Neural-network predictions for known or invented materials (not calculations).

We ran ML-DFT-r2SCAN on GeWO4 (space group P-1) and found that its G-modulus is 60 GPa.